Throughout this document, values are a machine-learned model's estimates of what the named functional would produce, not calculations or measurements. Some random noise has been added.

The value we adopt for the ML-predicted r2SCAN+rVV10 work of adhesion (energy per area to part the interface into relaxed surfaces, leaving the impurity where the energy is lower) of A-type sesquioxide-type La2O3(0001) coated with Rh(001), with a sheet density of 8.4e14 C atoms per cm² at the boundary (remark: this method failed a lab check: a work of adhesion's change between two substrates) is 1.8 J/m2.
Based on ML-predicted r2SCAN, the relaxed adhesion energy (work per area to split the interface, minimized over which surface keeps the impurity) for Ru(0001)/molybdite-type MoO3(100) with 1.2e15 atoms/cm² of S between film and substrate (remark: not checked against measurements) is estimated at 0.1 J/m².
Applied to RuAl(110) deposited over 0.54 ML of C on Mo2C(111) (ζ-Fe2N structure) (remark: not checked against measurements), ML-predicted r2SCAN gives the relaxed work of separation (cost per unit area of detaching the film, with the impurity on the more favourable face) as about 3.50 J/m2.
Note that the ML-predicted r2SCAN+rVV10 work of adhesion (energy per area to part the interface into relaxed surfaces, leaving the impurity where the energy is lower) for Mg(0001) on NbC(001) (rock salt structure) with 12.7 O atoms per square nanometre trapped beneath the film (remark: this method has passed no lab check, and failed one on pairs that react) is about 1.0 J/m².
ML-predicted r2SCAN+rVV10 relaxed work of adhesion for the Ir(001)-on-Fe2P-type Pd2Si(10-11) interface carrying 6.3 Mg atoms per square nanometre (remark: this method has passed no lab check, and failed one on pairs that react): about 3.6 J/m².
For reference, the ML-predicted r2SCAN relaxed work of separation for Cr(110) in contact with Pd2Si(11-21) (Fe2P structure) across an interface containing 1.3e15 atoms/cm² of H (remark: not checked against measurements) is 1.7 J/m2.
